Rough figures, taken from calculations and perturbed at random

approximate r2SCAN run on Sc2O3 [Ia-3], +3 state of the interstitial In atom, bixbyite finished: diffusion barrier (in all three dimensions) = 1.52 eV
approximate HSE06 run on SiO2 [P3221], Be(i) [+2], α-quartz finished: hopping barrier for long-range diffusion (along [0 0 1]) = 0.5 eV
approximate r2SCAN run on YF3 [Pnma], Zr interstitial, q = +2, orthorhombic, unpaired electrons: 2 (remark: If the spin changes on the way, to 0 unpaired electrons, the barrier in r2SCAN could be as low as 1.15 eV, or lower if opposite spins part; If the spin changes on the way, to 0 unpaired electrons, the barrier in HSE06 could be as low as 1.09 eV, or lower if opposite spins part) finished: activation energy for migration (along [0 1 0]) = 1.73 eV
approximate HSE06 run on WS2 [P63/mmc], Al migration by the interstitial mechanism, bulk 2H, charge +1 (remark: r2SCAN's barrier changed by -0.12 eV from the smaller supercell to the larger, so it may not be converged in the cell's size) finished: migration barrier (within the (0 0 1) plane) = 1.24 eV
approximate r2SCAN run on zinc-blende AlAs, H interstitial, q = -1 finished: migration energy (in all three dimensions) = 0.97 eV
approximate HSE06 run on bixbyite Y2O3, interstitial Cl, q = +1 finished: energy barrier for diffusion (excluding formation) (in all three dimensions) = 1.27 eV
approximate r2SCAN run on SnO, interstitial Br carrying total charge +1, tetragonal finished: migration energy (within the (0 0 1) plane) = 0.78 eV
approximate HSE06 run on zinc-blende GaP, interstitially diffusing Mn carrying total charge +2, unpaired electrons: 5 finished: migration barrier (in all three dimensions) = 0.93 eV
approximate r2SCAN run on WSe2 [P63/mmc], titanium migration by the interstitial mechanism, bulk 2H, charge +1, unpaired electrons: 3 finished: migration barrier (within the (0 0 1) plane) = 1.32 eV
approximate r2SCAN run on bcc Ta, vacancy-mediated Mo_Ta (V_Ta partner) finished: energy barrier for diffusion (excluding formation) (in all three dimensions) = 1.57 eV
approximate r2SCAN run on La2O3 [P-3m1], Pt_int carrying total charge 0, hexagonal finished: energy barrier for diffusion (excluding formation) (within the (0 0 1) plane) = 1.22 eV
approximate r2SCAN run on Si3N4, +1 state of Ag(i), β-phase finished: hopping barrier for long-range diffusion (along [0 0 1]) = 0.34 eV
approximate r2SCAN run on SiGe, ordered as zinc blende (the real alloy is random), interstitial F atom in charge state -1 finished: activation energy for migration (in all three dimensions) = 1.25 eV
approximate r2SCAN run on CaF2, Al in interstitial configuration with charge +3, fluorite-type (remark: 2 of the search's elastic bands or relaxations gave no result, which could hide a lower path) finished: migration enthalpy (in all three dimensions) = 2.11 eV
approximate HSE06 run on zinc-blende InP, Sb_int in the +3 charge state finished: rate-limiting migration barrier (in all three dimensions) = 0.75 eV
approximate r2SCAN run on NiSi2, Ge_Si + V_Si complex, fluorite-type finished: kinetic barrier to long-range diffusion (in all three dimensions) = 1.36 eV
approximate r2SCAN run on Al2O3, substitutional Si on the Al sublattice diffusing with a Al vacancy [-2], θ-phase finished: hopping barrier for long-range diffusion (along [0 1 0]) = 3.51 eV
approximate r2SCAN run on BAs [F-43m], Na migration by the interstitial mechanism, zinc-blende, charge +1 finished: migration barrier (in all three dimensions) = 2.1 eV
approximate HSE06 run on silicon, N on Si moving with a neighbouring V_Si with charge -1, unpaired electrons: 2 finished: migration energy (in all three dimensions) = 3.43 eV
approximate r2SCAN run on Rh [Fm-3m], vacancy-mediated Pt diffusion, fcc, on Rh's site, paired with a vacancy of Rh finished: long-range migration barrier (in all three dimensions) = 1.98 eV
approximate r2SCAN run on CdTe [F-43m], Co(i) in charge state +2, zinc-blende, unpaired electrons: 3 finished: energy barrier for diffusion (excluding formation) (in all three dimensions) = 0.8 eV
approximate r2SCAN run on zinc-blende GaAs, interstitial B atom in the +1 charge state finished: long-range migration barrier (in all three dimensions) = 1.12 eV
approximate HSE06 run on ZrSiO4, S on interstitial sites in charge state -2, zircon-type (remark: In r2SCAN a form with the displaced host atom further from the guest, or the host further rearranged, lies up to 0.7 eV below the lowest compact form) finished: diffusion barrier (along [0 0 1]) = 0.29 eV
approximate r2SCAN run on BN [P63/mmc], -1 state of mobile interstitial Au, hexagonal finished: rate-limiting migration barrier (within the (0 0 1) plane) = 0.13 eV